monolayer BiOCl on Ir(111) by ML-r2SCAN+rVV10 with HSE06 band edges (remark: this method failed a lab check) -> electron barrier 0.27 eV
β-Al0.75In0.5Ga0.75O3/β-(AlxGa1−x)2O3 (x = 0.25) heterojunction, coherently strained to (−201)-oriented β-Al1.5Ga0.5O3 by an ML model of a dielectric-dependent hybrid with spin–orbit coupling (remark: this method failed a lab check) -> electron barrier from the first layer into the second 0.34 eV
Si(100) contacted by Y5Ge3, with interfacial S by ML-r2SCAN with HSE06 band edges (remark: this method failed a lab check) -> electron barrier 0.14 eV
BiSbS4 (Cmc21) by ML-r2SCAN and r2SCAN+rVV10 -> static permittivity 42.3
Sr2MnO5(101) surface (Pnma), from the bulk band edges by ML-HSE06 hybrid DFT -> ionization energy 5.89 eV
Y6As3P2Te (C2/m) by ML-r2SCAN+rVV10 -> shear modulus 58 GPa
ErSb on CdS(10-10) by ML-r2SCAN meta-GGA -> interface energy -0.99 J/m²
AuIn2(111)/ML BiOI junction by ML-r2SCAN+rVV10 with HSE06 band edges (remark: this method failed a lab check) -> electron barrier -0.44 eV
Fm-3m AgCl(110) on P-4m2 Si3Ge(112) [diamond structure (110)] by ML-r2SCAN+rVV10 with HSE06 band edges -> valence offset (film less substrate) -1.62 eV
Zr4SiC2P (P-6m2), neutral carbon vacancy defect, C-rich by ML-r2SCAN meta-GGA -> defect formation energy 2.68 eV
Sc2AlC(10-10) surface (R3) by ML-RPBE -> adsorption energy of CO by RPBE -1.73 eV
P42/nmc ZrO2(001) on C2/m Ga2O3(100) by ML-r2SCAN+rVV10 with HSE06 band edges -> valence offset (film less substrate) -0.71 eV
Rb3Mg2HgF9 (P-3m1) by ML-HSE06 hybrid DFT -> predicted band gap 5.47 eV
Si9Sn3C10 (Cmcm), carriers: holes by ML-HSE06 with spin-orbit coupling where it matters, averaged at 300 K, over all directions -> mean hole mass in HSE06 0.48 mₑ
monolayer SnSe2 on Cu3Au(111) by ML-r2SCAN+rVV10 with HSE06 band edges (remark: this method failed a lab check) -> electron barrier 0.00 eV
non-crystalline W-N-Ni (27 at.% N and 8 at.% Ni, balance W) by ML-r2SCAN meta-GGA (remark: a learned potential made the glass) -> formation energy 0.11 eV/atom
Rh(001)–OsB2(210) interface by ML-r2SCAN+rVV10 (remark: this method failed a lab check) -> work of separation 4.38 J/m²
K4ZrBe2Si2S10 (C2) by ML-r2SCAN, without spin-orbit coupling, over all directions -> mean electron mass 1.55 m_e
HfSe2(0001)/ZnSb(001) interface by ML-r2SCAN+rVV10 (remark: this method failed a lab check) -> work of separation 0.26 J/m²
SbTeCl(101) surface (Pnma) by ML-r2SCAN+D4 -> surface energy 0.19 J/m2
non-crystalline tin boron germanium oxide (B/(Sn+B+Ge) = 0.21, Ge/(Sn+B+Ge) = 0.15) by ML-r2SCAN with HSE06's shift (remark: a learned potential made the glass; this method failed a lab check) -> predicted Tauc gap 2.79 eV
BaGeB2Se6 (C2/c), neutral germanium vacancy defect, Ge-rich by ML-r2SCAN meta-GGA -> defect formation energy 1.84 eV
SrAg5Se4 (Immm) by ML-HSE06 hybrid DFT -> predicted band gap 0.00 eV
Li6Er(BO3)3 (P2_1/c) by ML-r2SCAN meta-GGA (remark: 4f levels left out) -> predicted band gap 5.58 eV
CuCo2O3(101) surface (Immm) by ML-r2SCAN meta-GGA -> surface energy 1.08 J/m2
MnCo2Al4 (Immm) by ML-r2SCAN, quasi-harmonic to first order -> mean linear thermal expansion at 300 K by r2SCAN 10.6 10⁻⁶/K
K on Ga2AsP(001) by ML-r2SCAN meta-GGA -> interface energy -0.11 J/m²
ordered Sr0.5Ca0.5O(100) surface (I4_1/amd) by ML-r2SCAN meta-GGA -> ionization energy 3.83 eV
Ta3AsTe3 (P63/m) by ML-r2SCAN meta-GGA -> bulk modulus 78 GPa
Ba3NaInSe2O16 (R-3) by ML-r2SCAN meta-GGA -> shear modulus 27.8 GPa
CuTe(001)/WO3(001) contact, fit 2 by ML-r2SCAN+rVV10 with HSE06 band edges (remark: this method failed a lab check) -> electron barrier -0.27 eV
Bi6Mo2O15(001) surface (C2) by ML-r2SCAN meta-GGA -> surface energy 0.43 J/m2